# Neural-network predictions for materials that may not exist

formula  space group  case  theory  remark  result
Mo3Al on amorphous HfO2  -  -  ML-r2SCAN  a learned potential made the glass; this method failed a lab check  WF_eff 3.76 eV
TaSe$_2$  #160  (0001) surface plane  ML-r²SCAN+rVV10  -  γ$_{surf}$ 0.19 J/m2
rhombohedral Al$_2$O$_3$(0001) with a Ba$_3$SnO(111) overlayer  -  -  ML-r²SCAN+rVV10  this method failed a lab check  work per unit area to separate the interface into two free surfaces 1.93 J/m2
COClF4  I4cm  -  ML-r²SCAN+rVV10  -  hole effective mass 13.1 m_e
RbAgSnBi$_2$  #3  -  ML-r2SCAN  -  formation energy -0.17 eV/atom
FrCsCe$_4$P$_6$O$_{24}$  #82  temperature: 300  ML-r2SCAN  -  isotope-pure κ$_{ph}$ at room temperature, averaged over directions (BTE, r2SCAN) 1.64 W/mK
Cu(001)/α-cristobalite-structured SiO$_2$(001) interface  -  -  ML-r²SCAN+rVV10 with HSE06 band edges  -  barrier height Φ$_{Bn}$ 3.37 eV
Ti$_3$Pt$_5$/CdZnTe$_2$(001) stack  -  -  ML-r²SCAN with HSE06 band edges  this method failed a lab check  barrier height Φ$_{Bn}$ 0.80 eV
BeRaTe2  I4/mcm  -  ML-r2SCAN  -  r2SCAN high-frequency relative permittivity 6.39
Pd$_2$Pt$_3$Ge  #164  -  ML-r2SCAN  -  plasma energy 5.09 eV
R-3m Bi3Se4(0001) on R-3m Bi2GeTe4(0001)  -  -  ML-r²SCAN+rVV10 with HSE06 band edges  this method failed a lab check  barrier height Φ$_{Bn}$ -0.18 eV
Zn$_{0.875}$Cd$_{0.125}$Se–Al$_{0.375}$Ga$_{0.625}$Sb heterointerface on a (110) GaSb substrate  -  -  ML-HSE06+SOC  this method failed a lab check  band offset VBM(Zn$_{0.875}$Cd$_{0.125}$Se) − VBM(Al$_{0.375}$Ga$_{0.625}$Sb) -1.20 eV
Cu2MgO4  I41/a  Cl on O's site  ML-r²SCAN with HSE06 band edges  further charges may be stable  (1+/0) CTL above the VBM 1.89 eV
K$_2$Th$_3$Te$_6$  #12  -  ML-r²SCAN+rVV10  -  compression modulus 26.5 GPa
Zn$_{16}$Sn$_8$Pt$_8$SO$_{47}$  #1  -  ML-r2SCAN  -  electronic dielectric constant 5.11
CsBC$_4$N$_4$  #88  -  ML-r2SCAN  -  compression modulus 13.3 GPa